Machine-learning estimates (not calculations)

melt-quenched amorphous GaPTiOx (Ga:P:Ti = 43:37:20) by ML-r2SCAN+rVV10 (remark: a learned potential made the glass) => density 3.5 g/cm³
melt-quenched amorphous Ge–Sb–Se–S (6 at.% Ge, 52 at.% Sb, 35 at.% Se and 7 at.% S) by ML-r2SCAN+rVV10 (remark: a learned potential made the glass) => density 5.4 g/cm³